Output of a DFT surrogate for real and hypothetical materials

We ran ML-r²SCAN and r²SCAN+rVV10 on Al1 Ga1 S4 Sr1 (space group Fddd) and found that its ε(0) is 8.3.
We ran ML-r²SCANh on Ag1 Nd1 S4 Sr3 Te1 (space group P1̄) and found that its ε(0) is 13.5.
We ran ML-r²SCAN+U and HSE06 on Nb2 O15 Ta2 Te3 (space group P6₃/mmc) and found that its ε(0) is 28.2.
When ordered Mg₀.₂₅Cd₀.₇₅CO₃ (space group P1) is calculated with ML-r2SCAN meta-GGA, the ε(0) is 8.7.
We ran ML-r²SCAN and r²SCAN+rVV10 on ordered Ba₀.₀₈Sr₀.₁₂Ca₀.₈S (space group C2/c) and found that its ε(0) is 11.2.
We ran ML-r²SCAN, with HSE06's ε∞ on Gd3AsO7 (space group Cmcm) and found that its ε(0) is 27.8.
We ran ML-r²SCANh on gadolinium pyrogermanate (Gd₂Ge₂O₇) (space group P4₁2₁2) and found that its ε(0) is 11.2.
We ran ML-r2SCAN meta-GGA on Ga(OH)F2 (space group Pnma) and found that its ε(0) is 7.3.
We ran ML-HSEsol on ordered HgGe₀.₅Si₀.₅P₂ (space group I4̄) and found that its ε(0) is 15.6.
We ran ML-r2SCAN meta-GGA on Au3TaTe4 (space group P-43m) and found that its ε(0) is 10.0.
We ran ML-HSE06 hybrid DFT on K3Tb3Ti2Cr6O28 (space group P1) and found that its ε(0) is 10.1.
We ran ML-r2SCAN meta-GGA on CaAl2SiN4 (space group Pmn21) and found that its ε(0) is 9.7.